Estimated by a model fitted to DFT

ML-estimated r²SCAN+rVV10 run on B2 VTc(100)/tetragonal W5Si3(100) stack finished: work of separation = 3.95 J m⁻²
ML-estimated r²SCAN+rVV10 run on tetragonal NbP(001)/β-Mg2V2O7(001) stack (remark: this method failed a lab check: work of separation) finished: work of separation = 2.45 J m⁻²
ML-estimated r²SCAN+rVV10 run on tetragonal ZrSiSe(001)/hexagonal MoN(10-10) stack finished: work of separation = 0.71 J m⁻²
ML-estimated r²SCAN+rVV10 run on cubic ScS(100)/hexagonal Pd2Si(11-21) stack finished: work of separation = 1.68 J m⁻²